beryllium on a cadmium selenide (10$\bar{1}$0) substrate
functional: ML-r2SCAN with HSE06 band edges
remark: this method failed a lab check
electron Schottky barrier: -0.31 eV

a-Sb$_{13}$Zr$_{51}$As$_{36}$
functional: ML-r2SCAN with HSE06's shift
remark: a learned potential made the glass; this method failed a lab check
estimated Tauc gap: 2.36 eV

CrFeF6 in R-3, (10-14) surface, from the bulk band edges
functional: ML-HSE06
VBM depth below vacuum: 10.38 eV

Fe$_{64}$W$_{13}$B$_{17}$Si$_{6}$ amorphous alloy
functional: ML-r2SCAN
remark: a learned potential made the glass; the modulus is about 15% above a fully relaxed glass's
modulus of elasticity in tension: 180 GPa

Ca$_{4}$CoInIrMg$_{4}$(111) slab in P4/mmm, No. 123
functional: ML-r2SCAN+rVV10
work function φ: 3.15 eV

CGeKNbO$_{9}$Ti(0001) slab in R$\bar{3}$, No. 148
functional: ML-r2SCAN+rVV10
surface energy σ: 0.33 J m⁻²

Cr$_{10}$GaNa$_{7}$O$_{20}$ in R3m, No. 160
functional: ML-r2SCAN+U
elastic shear modulus: 74 GPa

B$_{2}$GaNi$_{4}$Sn(113) slab in P4/mmm, No. 123
functional: ML-r2SCAN
r²SCAN adsorption energy of H: -0.46 eV

Au$_{8}$Fe$_{4}$Ti in I4/mmm, No. 139
functional: ML-r2SCAN
elastic shear modulus: 37.5 GPa

SrIn$_{2}$P$_{2}$(0001)/tetragonal zirconia(101) interface
functional: ML-r2SCAN+rVV10 with HSE06 band edges
barrier height for holes going from SrIn$_{2}$P$_{2}$ to ZrO$_{2}$: 3.95 eV

Mg2ZrTiN4 in P2/m, (10-1) surface
functional: ML-r2SCAN
VBM depth below vacuum: 4.18 eV

Yb$_{3}$Si$_{5}$ on a c-BN(001) substrate
functional: ML-r2SCAN
interface energy per unit area: 3.73 J m⁻²

B$_{6}$Fe$_{3}$Ni$_{20}$(211) slab in Fm$\bar{3}$m, No. 225
functional: ML-r2SCAN+rVV10
work function φ: 4.86 eV

titanium dioxide (100) [P4$_{2}$/mnm]/indium phosphide (100) interface
functional: ML-r2SCAN+rVV10 with HSE06 band edges
barrier height for holes going from TiO$_{2}$ to InP: -2.47 eV

In3P2 in Cmmm
functional: ML-r2SCAN
estimated VBM–CBM gap: 0.00 eV

IrSn on a gallium nitride (10$\bar{1}$0) substrate
functional: ML-r2SCAN with HSE06 band edges
remark: this method failed a lab check
electron Schottky barrier: 1.33 eV

platinum(111)/magnesium aluminate (111), coincidence cell 3
functional: ML-r2SCAN+rVV10
remark: this method failed a lab check
work of separation per unit area: 2.36 J m⁻²

As$_{4}$Ba$_{4}$Sn in P4$_{2}$/nmc, No. 137, at 300 K
functional: ML-r2SCAN+rVV10
isotopically pure lattice thermal conductivity: 1.25 W m⁻¹ K⁻¹

Mg$_{18}$MoN$_{36}$Zn$_{17}$(0001) slab in P$\bar{3}$m1, No. 164
functional: ML-r2SCAN
surface energy σ: 0.91 J m⁻²

amorphous As86P14 oxide
functional: ML-r2SCAN
remark: a learned potential made the glass
total dielectric constant (electronic + ionic): 8.7

Lu2Hf2O7 in C2/m
functional: ML-r2SCANh
remark: without LO-TO splitting
highest-frequency Γ mode without LO–TO splitting: 883 cm-1

Cd$_{2}$O$_{5}$Te in Cmcm, No. 63
functional: ML-r2SCAN
elastic shear modulus: 34.5 GPa

Al$_{10}$Ga$_{2}$O$_{17}$(11$\bar{2}$0) slab in R3m, No. 160, from the bulk band edges
functional: ML-HSE06
VBM depth below vacuum: 6.43 eV

Ba2FeMgO6 in P-1, (001) surface
functional: ML-r2SCAN
work function φ: 4.14 eV